Surrogate-model predictions

SiO2 (001) (P43212) covered by spinel MgSc2S4 (100) by ML-estimated r²SCAN+rVV10 => work per unit area to separate the interface into two free surfaces 2.8 J/m^2